Calculated results with some random noise added

Q: What does approximate hybrid DFT (HSE06) give for the complex formed by Ga incorporated on the Cd sublattice and Ag incorporated on the Cd sublattice in zinc-blende CdTe?
A: The complex binding energy (positive if bound) for neutral defects is 1.53 eV.

Q: What does approximate hybrid DFT (HSE06) give for F on O's site next to Zr on Y's site in cubic Y2O3 (Ia-3)?
A: The (-/2-) thermodynamic transition level above the valence band edge is 5.46 eV.

Task: estimate the approximate hybrid DFT (HSE06) result for S on C's site next to Ti on Si's site in 4H-SiC (P63mc).
Answer: complex binding energy (positive if bound) for S(C)× + Ti(Si)× → (S(C)-Ti(Si))× 1.21 eV

Task: estimate the approximate hybrid DFT (HSE06) result for the complex formed by an interstitial H atom and Y incorporated on the Al sublattice in wurtzite AlN (P6₃mc, No. 186).
Answer: (+/-) thermodynamic transition level above the valence band edge 3.1 eV

Task: estimate the approximate hybrid DFT (HSE06) result for Al on Hf's site next to Ca on Hf's site in monoclinic HfO2 (P21/c) (remark: the host may rearrange around Al_Hf–Ca_Hf(0); the host may rearrange around Al_Hf–Ca_Hf(-1)).
Answer: (0/-) thermodynamic transition level above the valence band edge 0.64 eV

Q: What does approximate hybrid DFT (HSE06) give for the complex formed by a Sc vacancy and Zr incorporated on the Sc sublattice in cubic O₃Sc₂ (remark: the host may rearrange around Zr_Sc–v_Sc(+2); the host may rearrange around v_Sc(+2); a lower state of v_Sc(+2) may be missing)?
A: The complex binding energy (positive if bound) for Fermi level at the host's own trapped hole's level is -0.49 eV.

Q: What does approximate hybrid DFT (HSE06) give for Be on Ga's site next to Zn on Ga's site in wurtzite GaN (P63mc)?
A: The complex binding energy (positive if bound) for Be(Ga)× + Zn(Ga)′ → (Be(Ga)-Zn(Ga))′ is 0.47 eV.

Task: estimate the approximate hybrid DFT (HSE06) result for the complex formed by a B vacancy and Mg incorporated on the B sublattice in c-BN (remark: Mg_B–v_B can rearrange into a lower defect).
Answer: (2-/3-) thermodynamic transition level above the valence band edge 3.19 eV

Task: estimate the approximate hybrid DFT (HSE06) result for the complex formed by Mg incorporated on the Hf sublattice and Ga incorporated on the Hf sublattice in monoclinic ordered Hf₀.₅Zr₀.₅O₂ (Pc, No. 7) (long-range-ordered alloy) (remark: the host may rearrange around Ga_Hf–Mg_Hf(+2); the host may rearrange around Ga_Hf–Mg_Hf(+1)).
Answer: (2+/+) thermodynamic transition level below the conduction band edge 4.94 eV

Task: estimate the approximate DFT (r2SCAN) result for Sn migration by the interstitial mechanism in Ga2O3 (C2/m) (β-phase, charge +2).
Answer: E_m along [0 1 0] 0.98 eV

Q: What does approximate hybrid DFT (HSE06) give for vacancy-mediated Ga diffusion on the Al sublattice in corundum Al₂O₃ (R3̄c, No. 167) (-3 charge state)?
A: The migration barrier in all three dimensions is 1.9 eV.

Q: What does approximate hybrid DFT (HSE06) give for the complex formed by an O vacancy and N incorporated on the O sublattice in monoclinic GaInO₄Zn (P2/m, No. 10) (long-range-ordered alloy)?
A: The complex binding energy (positive if bound) for N(O)′ + V(O)× → (N(O)-V(O))′ is 1.23 eV.

Q: What does approximate hybrid DFT (HSE06) give for the complex formed by a Ga vacancy and Zn incorporated on the Ga sublattice in zinc-blende GaP (F4̄3m, No. 216) (remark: Zn_Ga–v_Ga can rearrange into a lower defect; v_Ga can rearrange into a lower defect)?
A: The complex binding energy (positive if bound) for Zn(Ga)′ + V(Ga)′′′ → (Zn(Ga)-V(Ga))′′′′ is -1.28 eV.

Q: What does approximate hybrid DFT (HSE06) give for the complex formed by a Zn vacancy and N incorporated on the O sublattice in B4 OZn (remark: N_O–v_Zn can rearrange into a lower defect)?
A: The (+/2-) thermodynamic transition level above the valence band edge is 2.05 eV.

Q: What does approximate hybrid DFT (HSE06) give for the complex formed by Ti incorporated on the Hf sublattice and F incorporated on the O sublattice in tetragonal HfO₄Si (I4₁/amd, No. 141) (remark: some electrons of F_O–Ti_Hf(-4) may be the host's own)?
A: The (3-/4-) thermodynamic transition level above the valence band edge is 6.94 eV.

Q: What does approximate hybrid DFT (HSE06) give for Al on Ge's site next to Sn on Ge's site in diamond-cubic Ge (Fd-3m)?
A: The complex binding energy (positive if bound) for neutral defects is 0.15 eV.

Q: What does approximate hybrid DFT (HSE06) give for the complex formed by an interstitial K atom and C incorporated on the O sublattice in low quartz (O₂Si)?
A: The (0/-) thermodynamic transition level below the conduction band edge is 3.64 eV.

Q: What does approximate hybrid DFT (HSE06) give for C on N's site next to interstitial O in beta-Si3N4 (P63/m)?
A: The complex binding energy (positive if bound) for C(N)× + Oᵢ× → (C(N)-Oᵢ)× is 1.85 eV.

Q: What does approximate DFT (r2SCAN) give for Br migration by the interstitial mechanism in La2O3 (P-3m1) (hexagonal, charge -1)?
A: The E_mig within the (0 0 1) plane is 0.99 eV.

Task: estimate the approximate DFT (r2SCAN) result for Mo migration by the interstitial mechanism in GeO2 (P42/mnm) (rutile, charge +5, unpaired electrons: 1) (remark: r2SCAN's barrier changed by +0.49 eV from the smaller supercell to the larger, so it may not be converged in the cell's size).
Answer: E_m along [0 1 0] 2.38 eV

Task: estimate the approximate hybrid DFT (HSE06) result for the complex formed by C incorporated on the S sublattice and C incorporated on the S sublattice in 2H-MoS₂ (P6₃/mmc, No. 194).
Answer: complex binding energy (positive if bound) for neutral defects 0.69 eV

Task: estimate the approximate hybrid DFT (HSE06) result for the complex formed by a Ga-on-As antisite and Be incorporated on the Ga sublattice in zinc-blende AsGa.
Answer: (0/-) thermodynamic transition level above the valence band edge 0.65 eV

Q: What does approximate hybrid DFT (HSE06) give for the complex formed by an In vacancy and Ti incorporated on the In sublattice in c-In₂O₃ (remark: the host may rearrange around Ti_In–v_In(+2); the host may rearrange around Ti_In–v_In(+1))?
A: The (2+/+) thermodynamic transition level above the valence band edge is 0.42 eV.

Task: estimate the approximate hybrid DFT (HSE06) result for the complex formed by an interstitial H atom and N at a substitutional site in diamond (C).
Answer: complex binding energy (positive if bound) for E_F at midgap 2.78 eV